Surrogate-model predictions

Crystal & Symmetry & Case & Functional & Result \\
\hline
3C-SiC & F-43m & one O atom in an interstitial position and a single Ge atom replacing Si side by side & estimated HSE06 & binding energy (positive if they attract) (Fermi level at mid-gap) -0.14 eV \\
HfO2 & Pca21 & Be on Hf's site next to Mn on Hf's site & estimated HSE06 & defect-pair binding energy for Be_Hf(-2) + Mn_Hf(-3) → Be_Hf–Mn_Hf(-5) -0.57 eV \\
bixbyite In2O3 & Ia-3 & single Ba atom replacing In with the Hf-on-In substitution as its nearest neighbour & ML-HSE06 & neutral-state association energy 2.38 eV \\
theta-Al2O3 & C2/m & first-neighbour pair formed by the Br_O substitutional defect and one Be atom in an interstitial position & ML-HSE06 & association energy for Br_O(-1) + Be_i(0) → Br_O–Be_i(-1) 0.7 eV \\
wurtzite GaN & - & Be at an interstitial site paired with a single N interstitial at nearest-neighbour distance & estimated HSE06 & binding energy at E_F = mid-gap 1.26 eV \\
β-Ga2O3 & C2/m & Se on O's site next to Se on O's site & estimated HSE06 & binding energy (positive if they attract) (Se_O(0) + Se_O(+2) → Se_O–Se_O(+2)) 0.91 eV \\